Estimated by a model fitted to DFT

cubic BN, diffusing Au interstitials [+1] by ML-r2SCAN → diffusion barrier 1.25 eV
sinoite (Si2N2O), Hf_Si substitution next to tin in place of one silicon atom by ML-estimated HSE06 → binding energy in the neutral charge state 0.02 eV
crystalline InGaZnO4, with Ga and Zn ordered in rows, nearest-neighbour configuration of Ca on the Ga sublattice and Sc at a site normally held by Ga by surrogate HSE06 → binding energy in the neutral charge state 0.06 eV
MgO (space group Fm-3m), vacancy of O next to interstitial Fe by surrogate HSE06 → complex binding energy for total charge +1 1.06 eV
monoclinic HfO2, Fe_i defect with substitutional W on the Hf site as its nearest neighbour by ML-HSE06 (remark: shallow levels aren't counted) → E(+2/+1) − E_VBM 3.2 eV
SiC (space group P63mc), Sr on the C site paired with a C vacancy [+2], 4H by ML-estimated HSE06 → energy barrier for diffusion (excluding formation) 4.78 eV
litharge-type SnO, Sr occupying one Sn site immediately neighbouring a vacancy left by a missing O atom by surrogate HSE06 → binding energy for Sr_Sn(0) + v_O(+2) → Sr_Sn–v_O(+2) 0.14 eV
HfZrO4 (space group Pc), Ta in place of one Hf atom beside substitutional As on the O sublattice, an ordered alloy by ML-predicted HSE06 → binding energy evaluated at mid-gap 0.71 eV